Estimated by a model fitted to DFT

diamond, P on C's site next to interstitial F by ML-HSE06 -> neutral binding energy 5.78 eV
4H-SiC (P63mc), substitutional Ag on the C sublattice next to a Cr atom at an interstitial site by ML-estimated HSE06 -> pair binding energy for a Fermi level at the valence band's top 0.17 eV
Al2O3 (R-3c), Re_Al + V_Al complex carrying total charge -2, corundum by ML-predicted r2SCAN -> energy barrier for diffusion (excluding formation) 2.89 eV
alpha-quartz SiO2 (P3221), Ga on Si's site next to Na on Si's site by surrogate HSE06 -> energy released by the reaction Ga_Si(-1) + Na_Si(-2) → Ga_Si–Na_Si(-3) -0.94 eV
monoclinic HfO₂ (P2₁/c, no. 14), complex of a H interstitial defect and a vanadium interstitial defect by surrogate HSE06 -> binding energy of the complex (isolated defects minus complex) for Hᵢ[−1] + vanadiumᵢ[0] → (Hᵢ–vanadiumᵢ)[−1] 0.52 eV
monoclinic ZrO2 (P21/c), copper on the zirconium site paired with niobium at a zirconium site by ML-HSE06 (remark: shallow levels aren't counted) -> thermodynamic 0/-1 level above the valence band 1.75 eV
diamond cubic Si, Au at a site normally held by Si immediately neighbouring the Al_Si substitutional defect by ML-HSE06 -> charge-conserving binding energy for Al_Si(-1) + Au_Si(+1) → Al_Si–Au_Si(0) 1.14 eV
quartz-type GeO2, As_Ge-S_O pair by estimated HSE06 -> pair binding energy (As_Ge(-1) + S_O(0) → As_Ge–S_O(-1)) 1.03 eV